Neural-network predictions (not calculations):

Li3Ni5 (No. 65), (221) surface by an ML model of the study of adsorption in HSE06 (starting from r2SCAN's structures) => adsorption energy E_ads of H at the HSE06 level -1.0 eV
RuCr3Te8 (No. 164), (0001) surface by an ML model of the study of adsorption in HSE06+D4 (starting from r2SCAN's structures) => Cl adsorption energy (HSE06+D4) 0.4 eV
scandium(III) tellurite (No. 1), (01-2) surface by an ML model of the study of adsorption in HSE06+D4 (starting from r2SCAN's structures) => O adsorption energy (HSE06+D4) 2.8 eV
TiCrRe2 (No. 225), (100) surface by ML-BEEF-vdW, on RPBE's structures => adsorption energy ΔE_O calculated with the BEEF-vdW functional -2.2 eV
CuSiO (No. 17), (110) surface by an ML model of the study of adsorption in HSE06+D4 (starting from r2SCAN's structures) => HSE06-D4 adsorption energy of OH -1.1 eV
MoRu4Ga3 (No. 139), (110) surface by ML-BEEF-vdW, on RPBE's structures => adsorption energy ΔE_H calculated with the BEEF-vdW functional -0.4 eV
SrAuSi (No. 198), (210) surface by an ML model of the study of adsorption in HSE06 (starting from r2SCAN+rVV10's structures) => HSE06 adsorption energy of CO -0.8 eV
Y17TePd2Ru4Pt2 (No. 8), (112) surface by ML-RPBE => hydrogen adsorption energy calculated with the RPBE functional -0.8 eV
Er2Zr3In4 (No. 14), (100) surface by ML-r2SCAN => r²SCAN ΔE_ads(F) -2.8 eV
YTa3S4 (No. 38), (100) surface by ML-BEEF-vdW, on RPBE's structures => adsorption energy ΔE_O calculated with the BEEF-vdW functional -1.7 eV
Y3Mg3Cu2Au (No. 189), (10-10) surface by ML-r2SCAN => r²SCAN ΔE_ads(C) 1.8 eV
Mg7Ti2MnV7Ge7 (Cmmm), (001) surface by ML-RPBE => oxygen adsorption energy calculated with the RPBE functional -1.1 eV
La2Ga2Sn (Cmcm), (021) surface by ML-RPBE => oxygen adsorption energy calculated with the RPBE functional -1.7 eV
Y2AgAl (No. 123), (111) surface by ML-RPBE => DFT-RPBE CO adsorption energy -1.5 eV
InCo4As3Se (No. 12), (001) surface by an ML model of the study of adsorption in HSE06+D4 (starting from r2SCAN's structures) => C adsorption energy (HSE06+D4) 3.8 eV
iron mononitride (No. 62), (011) surface by ML-RPBE => DFT-RPBE CO adsorption energy -0.9 eV